- germanium/Al0.1875Ga0.8125As0.5P0.5 interface grown on Si0.75Ge0.25(001): ML-HSE06 + spin-orbit coupling (remark: this method failed a lab check) VBM of the first layer relative to the second layer 1.00 eV